# Machine-learning estimates (not simulated directly)

ML-r²SCAN shifted to the HSE06 gap gives K2Sb2OF10 in P21/c a maximum theoretical PV efficiency for a 0.5-micrometer-thick absorber (direct absorption only) of 0.0 %. ML-r²SCAN+rVV10 shifted to the HSE06 gap predicts that monoclinic Sc$_2$LaTl$_3$Se$_6$ in C2/m has a maximum theoretical PV efficiency for a 0.5-micrometer-thick absorber (direct absorption only) of 7.0 %.